Machine-learning estimates, not calculations

Nb-ended NbB2(0001) covered by Nb(110) by surrogate r2SCAN+rVV10 (remark: this method has passed no lab check, and failed one on pairs that react) → work of separation 5.19 J m-2
Ti3B4(001)/Nb4N5(100) by surrogate r2SCAN+rVV10 → work of separation 3.01 J m-2